Rough figures, taken from calculations and perturbed at random

4H-silicon carbide, P_C–Ti_Si complex by approximate HSE06 => pair binding energy for p-type limit, EF = Ev (energy released on pairing) 0.39 eV
baddeleyite-type hafnia, Ti_Hf–H_i complex by approximate HSE06 => pair binding energy for Ti_Hf′ + H_i^• -> (Ti_Hf-H_i)^× (energy released on pairing) 0.59 eV
wurtzite AlN (space group P63mc), Mg on Al's site next to Zr on Al's site by approximate HSE06 => pair binding energy for Mg_Al′ + Zr_Al^× -> (Mg_Al-Zr_Al)′ (energy released on pairing) -0.19 eV